Approximate values from a learned model for known or invented materials

C18H28N2O9 (C2); ML-r2SCAN; r2SCAN electronic dielectric constant 2.4
Al20 O48 V1 Y11 (F222, no. 22); ML-r2SCAN; high-frequency dielectric constant ε∞ 3.5
YSbSe4 (P-1); ML-HSE06; high-frequency dielectric constant ε∞ 7.9
ZnSe2O6F2 (P-3); ML-r2SCAN and r2SCAN+rVV10; high-frequency dielectric constant ε∞ 2.7
Bi4 Br2 Ru1 (I4/m, no. 87); ML-HSE06; high-frequency dielectric constant ε∞ 10
CaNb2O(Sb4O13)(Sb2O7) (C2/m); ML-r2SCAN; high-frequency dielectric constant ε∞ 4.3
Cd3 Te4 Zn1 (I4̄2m, no. 121); ML-HSE06; high-frequency dielectric constant ε∞ 7.2
BaZnOS (Cmcm); ML-HSE06; high-frequency dielectric constant ε∞ 4.6